ML-r2SCAN predicts that KAu3Ge2 (Cmcm) has an estimated band gap of 0.00 eV.
ML-r²SCAN+rVV10 predicts that TeMo3Se2S6 (P-6m2) has an estimated band gap of 0.04 eV.
ML-r2SCAN predicts that Sc3YO6 (Ia-3) has an estimated band gap of 4.26 eV.
ML-r²SCAN+U gives MnZrBa2O6 (P-1) an estimated band gap of 2.14 eV.
ML-r²SCAN+rVV10 gives La4CSn2 (I4/mmm) an estimated band gap of 0.00 eV.
ML-r2SCAN predicts that CsCd2AlTe4 (P3121) has an estimated band gap of 1.91 eV.
ML-r²SCAN+rVV10 predicts that Y8RhCu2 (C2/m) has an estimated band gap of 0.00 eV.
ML-r²SCAN+rVV10 predicts that RhBa3 (Cmcm) has an estimated band gap of 0.00 eV.
ML-r2SCAN gives Pt2La2Ge3 (P-1) an estimated band gap of 0.00 eV.
ML-r2SCAN gives Mg9Ca3SiGe2N12 (Cm) an estimated band gap of 2.42 eV.
ML-r2SCAN gives ReBa2O5 (Pnma) an estimated band gap of 0.12 eV.
ML-r²SCAN+rVV10 predicts that Cu2BaK6Se11 (P-1) has an estimated band gap of 0.84 eV.
ML-r2SCAN gives Ni3Ba2Si6 (Cmmm) an estimated band gap of 0.00 eV.
ML-r²SCAN+rVV10 predicts that Cs5Ba4V4O16 (Cmmm) has an estimated band gap of 0.05 eV.
ML-r2SCAN gives Sn3V3O4 (R-3m) an estimated band gap of 0.00 eV.
ML-r2SCAN predicts that YB3SeO7 (P21/c) has an estimated band gap of 3.44 eV.
ML-r²SCAN+rVV10 gives Pb9Ca6Na6Rb4Br40 (C2/m) an estimated band gap of 3.53 eV.
ML-r²SCAN+rVV10 predicts that Pd5La3Ge (Imma) has an estimated band gap of 0.00 eV.
ML-r2SCAN gives AgNb5 (Cmmm) an estimated band gap of 0.00 eV.
ML-r²SCAN+U predicts that Mn2Bi2O7 (Fd-3m) has an estimated band gap of 0.90 eV.
ML-r²SCAN+rVV10 gives ZrSn2Te9 (P21/m) an estimated band gap of 0.00 eV.
ML-r2SCAN predicts that Ni2BeP2 (C2/m) has an estimated band gap of 0.00 eV.
ML-r2SCAN predicts that Sb4W11B20 (Immm) has an estimated band gap of 0.00 eV.
ML-r2SCAN gives Hf2Ti3P2 (C2/m) an estimated band gap of 0.00 eV.